Task: estimate the ML-r²SCAN+rVV10 with HSE06 band edges result for yttrium orthoaluminate (100) [Pnma] covered by Sr3Sn2O7(100) [Cmcm], coincidence cell 2.
Answer: band offset VBM(film) − VBM(substrate) 0.54 eV

Q: What does ML-r²SCAN+rVV10 with HSE06 band edges give for chromia(0001) [R-3c] covered by bismuth indate (010) [Pna21]?
A: The band offset VBM(film) − VBM(substrate) is -0.18 eV.

Q: What does ML-r²SCAN+rVV10 with HSE06 band edges give for lanthanum scandate (100) [Pnma] covered by RbSmSe2(10-14) [R-3m] (remark: 4f levels left out)?
A: The band offset VBM(film) − VBM(substrate) is 1.99 eV.

Q: What does ML-r²SCAN+rVV10 with HSE06 band edges give for Fm-3m SrF2(111) on Cmcm Ta3N5(001)?
A: The band offset VBM(film) − VBM(substrate) is -4.76 eV.

Task: estimate the ML-r²SCAN+rVV10 with HSE06 band edges result for tin diselenide (0001) [P-3m1] covered by Zr2N2S(0001) [P63/mmc].
Answer: band offset VBM(film) − VBM(substrate) 0.63 eV

Task: estimate the ML-r²SCAN+rVV10 with HSE06 band edges result for RbHoO2(0001) [R-3m] covered by Ge2As2Te5(0001) [P-3m1], coincidence cell 2 (remark: 4f levels left out).
Answer: band offset VBM(film) − VBM(substrate) 0.25 eV

Q: What does ML-r²SCAN+rVV10 with HSE06 band edges give for Pm-3m SrTiO3(110) on Fm-3m GeTe(100)?
A: The band offset VBM(film) − VBM(substrate) is -3.37 eV.

Task: estimate the ML-r²SCAN+rVV10 with HSE06 band edges result for iron(II) fluoride (101) [P42/mnm] covered by KSmS2(10-14) [R-3m] (remark: 4f levels left out).
Answer: band offset VBM(film) − VBM(substrate) -0.30 eV

Q: What does ML-r²SCAN+rVV10 with HSE06 band edges give for potassium bismuth sulfide (10-14) [R-3m] covered by copper aluminum ditelluride (001) [I-42d]?
A: The band offset VBM(film) − VBM(substrate) is -0.17 eV.

Task: estimate the ML-r²SCAN+rVV10 with HSE06 band edges result for R-3m Ba2NF(01-12) on R-3 CaMgC2O6(10-14).
Answer: band offset VBM(film) − VBM(substrate) 4.96 eV

Q: What does ML-r²SCAN+rVV10 with HSE06 band edges give for lanthanum phosphide (100) [Fm-3m] covered by cadmium chloride (0001) [R-3m]?
A: The band offset VBM(film) − VBM(substrate) is -4.58 eV.

Task: estimate the ML-r²SCAN+rVV10 with HSE06 band edges result for Pnma ScAlO3(001) on I-42m Zr3GeO8(001).
Answer: band offset VBM(film) − VBM(substrate) 0.29 eV

Task: estimate the ML-r²SCAN+rVV10 with HSE06 band edges result for P-3m1 La2O3(0001) on 6H SiC(10-10).
Answer: band offset VBM(film) − VBM(substrate) -1.86 eV

Task: estimate the ML-r²SCAN+rVV10 with HSE06 band edges result for HZO(001) [P21] [ferroelectric hafnia (100)] covered by potassium peroxide (010) [Cmce].
Answer: band offset VBM(film) − VBM(substrate) 2.21 eV

Q: What does ML-r²SCAN+rVV10 with HSE06 band edges give for zinc oxide (10-10) [P63mc] covered by copper aluminum ditelluride (001) [I-42d]?
A: The band offset VBM(film) − VBM(substrate) is 1.66 eV.

Task: estimate the ML-r²SCAN+rVV10 with HSE06 band edges result for germanium(111) [Fd-3m] covered by potassium triselenide (110) [Cmc21].
Answer: band offset VBM(film) − VBM(substrate) -1.13 eV

Task: estimate the ML-r²SCAN+rVV10 with HSE06 band edges result for Cmm2 V2MoO8(010) on P4/nmm BaHfN2(001).
Answer: band offset VBM(film) − VBM(substrate) -1.48 eV

Task: estimate the ML-r²SCAN+rVV10 with HSE06 band edges result for copper gallium diselenide (110) [I-42d] covered by chromium sulfide bromide (001) [Pmmn].
Answer: band offset VBM(film) − VBM(substrate) -1.10 eV

Task: estimate the ML-r²SCAN+rVV10 with HSE06 band edges result for lithium zinc nitride (110) [F-43m] covered by CsCuO(100) [Cmcm], coincidence cell 2.
Answer: band offset VBM(film) − VBM(substrate) -0.40 eV

Q: What does ML-r²SCAN+rVV10 with HSE06 band edges give for InPS4(100) [I-4] covered by SnF3(111) [Fm-3m]?
A: The band offset VBM(film) − VBM(substrate) is -0.29 eV.

Task: estimate the ML-r²SCAN+rVV10 with HSE06 band edges result for magnesium heptaboride (010) [Imma] covered by InGaSb2(100) [P-4m2] [zincblende (110)].
Answer: band offset VBM(film) − VBM(substrate) 0.80 eV

Task: estimate the ML-r²SCAN+rVV10 with HSE06 band edges result for boron nitride (100) [F-43m] covered by silver zinc tin sulfide (110) [I-42m], coincidence cell 2.
Answer: band offset VBM(film) − VBM(substrate) 0.97 eV

Task: estimate the ML-r²SCAN+rVV10 with HSE06 band edges result for magnesium telluride (100) [Fm-3m] covered by calcium fluoride (110) [Fm-3m], coincidence cell 2.
Answer: band offset VBM(film) − VBM(substrate) -6.23 eV

Q: What does ML-r²SCAN+rVV10 with HSE06 band edges give for Fm-3m Na2O(111) on R-3m YOF(0001)?
A: The band offset VBM(film) − VBM(substrate) is 3.10 eV.